Within ML-r2SCAN+rVV10 with HSE06 band edges, tantalum phosphide (103) (I41md) deposited on cesium bromide (110) (Pm-3m) (remark: this method failed a lab check) is found to have an electron barrier of 3.05 eV. titanium monoboride (001) (Pnma) deposited on lead sulfide (100) (Fm-3m) was studied in ML-r2SCAN+rVV10 with HSE06 band edges (remark: this method failed a lab check), where its electron barrier equals -0.10 eV. holmium arsenide (100) (Fm-3m) deposited on indium phosphide (110) (F-43m) was studied in ML-r2SCAN+rVV10 with HSE06 band edges (remark: this method failed a lab check; 4f levels left out), where its electron barrier equals 0.45 eV. Within ML-r2SCAN+rVV10 with HSE06 band edges, Bi4Se3 (0001) (R-3m) deposited on lanthanum oxychloride (001) (P4/nmm) (remark: this method failed a lab check) is found to have an electron barrier of 2.09 eV. Fm-3m Co2MnGa(100) on P63mc BeO(10-10), fit 2 was studied in ML-r2SCAN+rVV10 with HSE06 band edges (remark: this method failed a lab check), where its electron barrier equals 4.89 eV. Within ML-r2SCAN+rVV10 with HSE06 band edges, nickel monosilicide (111) (Pnma) deposited on indium germanate (010) (C2/m) (remark: this method failed a lab check) is found to have an electron barrier of 0.24 eV. LiPd (0001) (P-6m2) deposited on Mg3Nb6O11 (0001) (P-3m1) was studied in ML-r2SCAN+rVV10 with HSE06 band edges (remark: this method failed a lab check), where its electron barrier equals 0.60 eV. Within ML-r2SCAN+rVV10 with HSE06 band edges, I4/mmm In(101) on I4/mmm Sr2TiO4(001) (remark: this method failed a lab check) is found to have an electron barrier of 0.34 eV. Within ML-r2SCAN+rVV10 with HSE06 band edges, tantalum (110) (Im-3m) deposited on calcium cyanamide (01-12) (R-3m) (remark: this method failed a lab check) is found to have an electron barrier of 1.71 eV. Within ML-r2SCAN+rVV10 with HSE06 band edges, chrome carbide (001) (Pnma) deposited on sodium oxide (111) (Fm-3m) (remark: this method failed a lab check) is found to have an electron barrier of 2.13 eV. Within ML-r2SCAN+rVV10 with HSE06 band edges, Pd2B (110) (Pnnm) deposited on lithium chloride (100) (Fm-3m) (remark: this method failed a lab check) is found to have an electron barrier of 3.85 eV. Within ML-r2SCAN+rVV10 with HSE06 band edges, Pm-3m TiIr3(100) on P21/c La2SiO5(010) (remark: this method failed a lab check) is found to have an electron barrier of 2.51 eV. Within ML-r2SCAN+rVV10 with HSE06 band edges, Ru5Si3 (010) (Pbam) deposited on BaCu2S2 (001) (Pnma) (remark: this method failed a lab check) is found to have an electron barrier of 1.38 eV. Within ML-r2SCAN+rVV10 with HSE06 band edges, Pm-3m TaIr3(100) on P3121 Te(10-10) (remark: this method failed a lab check) is found to have an electron barrier of 0.29 eV. Within ML-r2SCAN+rVV10 with HSE06 band edges, nickel(II) sulfide (02-21) (R3m) deposited on sodium azide (01-12) (R-3m) (remark: this method failed a lab check) is found to have an electron barrier of 3.60 eV. Within ML-r2SCAN+rVV10 with HSE06 band edges, gold (110) (Fm-3m) deposited on gadolinium aluminate (100) (Pnma) (remark: this method failed a lab check; 4f levels left out) is found to have an electron barrier of 3.62 eV.